None of the values below was calculated or measured; each is a machine-learned estimate of what the named method would yield. Some random noise has been added.

In ML-r2SCAN meta-GGA, the segregation energy (final minus initial energy as the dopant leaves the semiconductor interior for the best interface site) associated with an interface between NbCr2 and Si(111) containing one vanadium atom in an interstitial position (remark: an idealized interface) is -2.83 eV.
The interface segregation energy that ML-r2SCAN meta-GGA assigns to a single hydrogen interstitial sitting between the Rh film and the Ge(001) surface (remark: an idealized interface) is -1.5 eV.
[ML-r2SCAN meta-GGA] The solute segregation energy (energy with the dopant at its preferred interface site less that with it in the semiconductor) for the NiGa/Si(111) interface with substitutional carbon (remark: an idealized interface) is -0.61 eV.
For substitutional selenium on the Si site at the buried interface of TaGe2 (CrSi2 type)-covered Si(110) (remark: an idealized interface), ML-r2SCAN meta-GGA gives the solute segregation energy (energy with the dopant at its preferred interface site less that with it in the semiconductor) as -2.42 eV.
Modelling an extra molybdenum atom between lattice sites at the buried interface of Ga (α-gallium)-covered Si(110) (remark: an idealized interface) with ML-r2SCAN meta-GGA, one finds that the segregation energy (dopant energy at the best interface site minus that inside the semiconductor) is -2.6 eV.
The ML-r2SCAN meta-GGA value of the interface segregation energy (lowest-energy interface site minus semiconductor bulk site) for an interstitial lithium atom at the interface of CaGe on Si(001) (remark: an idealized interface) is about -0.33 eV.
